Within ML-DFT (r2SCAN), Y4Cu3SnAsS3 [Cmcm] is found to have a solar absorptance of an opaque sample of 57.6 %.
Within ML-r2SCAN+rVV10, Tl2Lu2Sb2S [I4/mmm] is found to have a solar absorptance of an opaque sample of 52.7 %.
Within ML-DFT (r2SCAN), Ca2Y15In2 [R-3m] is found to have a solar absorptance of an opaque sample of 42.2 %.
MnRu [P4/mmm] was studied in ML-DFT (r2SCAN), where its solar absorptance of an opaque sample equals 36.3 %.
Within ML-DFT (r2SCAN), Ag3SnGePt6Au [P-1] is found to have a solar absorptance of an opaque sample of 37.0 %.
Ag$_8$Pt$_7$Ba$_3$ [#51] was studied in ML-DFT (r2SCAN), where its solar absorptance of an opaque sample equals 44.8 %.
AuWTa$_2$ [#67] was studied in ML-DFT (r2SCAN), where its solar absorptance of an opaque sample equals 39.0 %.
CrCo2AlC [P4/mmm] was studied in ML-DFT (r2SCAN), where its solar absorptance of an opaque sample equals 50.1 %.
Within ML-r2SCAN+rVV10, Cr$_3$CaSr [#156] is found to have a solar absorptance of an opaque sample of 46.4 %.
Within ML-DFT (r2SCAN), Ba8Y3Mg4In16Ag9 [P-4m2] is found to have a solar absorptance of an opaque sample of 39.7 %.
Ru$_2$LaGeN [#63] was studied in ML-DFT (r2SCAN), where its solar absorptance of an opaque sample equals 44.8 %.
Within ML-DFT (r2SCAN), Si$_4$PdC [#164] is found to have a solar absorptance of an opaque sample of 56.2 %.
Within ML-DFT (r2SCAN), Y3Co3Ga8 [Cm] is found to have a solar absorptance of an opaque sample of 44.0 %.
Within ML-DFT (r2SCAN), Au2ScAl [Fm-3m] is found to have a solar absorptance of an opaque sample of 36.2 %.
Within ML-DFT (r2SCAN), Hf3AuC [Cmcm] is found to have a solar absorptance of an opaque sample of 47.0 %.
Within ML-DFT (r2SCAN), Bi$_2$Ni [#58] is found to have a solar absorptance of an opaque sample of 34.4 %.